A machine-learned model estimated all of the following values to approximate the stated functional; they are not calculations or measurements. Some random noise has been added.

Evaluating the work of separation after relaxation for the Cr(110)/C-terminated WC(0001) interface with B impurities at 1.3e15 cm⁻² (remark: this method has passed no lab check, and failed one on pairs that react) with surrogate r2SCAN+rVV10 gives about 3.66 J m⁻².
Result for the interface between CuAu(101) and LiF(001) containing 3.8 Cr atoms per square nanometre (remark: not checked against measurements), surrogate DFT (r2SCAN) level, separation energy per unit area (after relaxation, impurity kept on the side that minimizes the energy): 0.6 J m⁻².
Applied to Mg(0001) bonded to W-terminated W2B(001) with H at a coverage of 0.95 ML in between (remark: not checked against measurements), surrogate DFT (r2SCAN) gives the separation energy per unit area (after relaxation, impurity kept on the side that minimizes the energy) as 1.9 J m⁻².
For the W(110)/PtCoO2(11-20) boundary decorated with 9.5 atoms/nm² of Cl (remark: this method has passed no lab check, and failed one on pairs that react), the film-substrate work of separation (including relaxation, with the impurity remaining on the surface where it is more stable) expected from surrogate r2SCAN+rVV10 is 0.6 J m⁻².
For the interface between Ir(111) and PtCoO2(11-20) containing 4.3 atoms of P per square nanometre (remark: not checked against measurements), the surrogate DFT (r2SCAN) relaxed separation work (lower of the values for leaving the impurity on the film or on the substrate) is 1.3 J m⁻².
The surrogate DFT (r2SCAN) prediction for the impurity-modified work of separation of MoN(0001) covered first with Mn at 7.0 atoms per nm² and then with Sn(100) (remark: not checked against measurements) is 2.1 J m⁻².
Surrogate DFT (r2SCAN) predicts the relaxed work of separation for the Bi(0001)/N-terminated tungsten carbide-structured TaN(10-12) boundary decorated with Si at an areal density of 12.7 nm^-2 (remark: not checked against measurements) to be about 0.57 J m⁻².
The surrogate DFT (r2SCAN) prediction for the work of separation after relaxation of Ni(001) on SrO-terminated SrTiO3(001) with 6.6 atoms/nm² of S between them (remark: not checked against measurements) is 0.2 J m⁻².
Method: surrogate r2SCAN+rVV10; property: film-substrate work of separation (including relaxation, with the impurity remaining on the surface where it is more stable); structure: the Pd(001)-on-SrMoO3(110) interface carrying O at 10.1 atoms per nm² (remark: this method has passed no lab check, and failed one on pairs that react); value: 2.0 J m⁻².
